Machine-learning estimates, not calculations

[surrogate r2SCAN+rVV10] TiRu(111) on a CoSn(10-10) substrate: work of separation = 3.45 J/m²
[surrogate r2SCAN+rVV10] lithium(110)/B-type pentoxide-type tantalum pentoxide (100) (remark: this method failed a lab check: a work of adhesion's change between two substrates): work of separation = 1.57 J/m²
[surrogate r2SCAN+rVV10] HoTl(100) on an Ir2Si(010) substrate: work of separation = 4.04 J/m²
[surrogate r2SCAN+rVV10] zirconium tritelluride (001) on an IrGe4(10-11) substrate: work of separation = 0.51 J/m²
[surrogate r2SCAN+rVV10] vanadium diboride (10-12) on a cadmium tin arsenide (110) substrate (remark: this method failed a lab check: work of separation): work of separation = 2.34 J/m²
[surrogate r2SCAN+rVV10] Pnma Cr3C(001) on Pnma BaBr2(100) (remark: this method failed a lab check: work of separation): work of separation = 1.04 J/m²
[surrogate r2SCAN+rVV10] zirconium diboride (10-11) on a sodium magnesium fluoride (001) substrate (remark: this method failed a lab check: work of separation): work of separation = 1.11 J/m²
[surrogate r2SCAN+rVV10] R-3c TeO3(0001) on F-43m BAs(110): work of separation = 3.26 J/m²
[surrogate r2SCAN+rVV10] Ag3Sn(001) on an yttrium dihydride (111) substrate: work of separation = 1.42 J/m²
[surrogate r2SCAN+rVV10] Pd2B(010) on a potassium tetrachloropalladate(II) (001) substrate (remark: this method failed a lab check: work of separation): work of separation = 0.66 J/m²
[surrogate r2SCAN+rVV10] LuIr2(100) on a Sr3As4(110) substrate (remark: this method failed a lab check: work of separation): work of separation = 2.36 J/m²
[surrogate r2SCAN+rVV10] P6/mmm MgB2(10-11) on P63/mmc Re(10-11): work of separation = 4.45 J/m²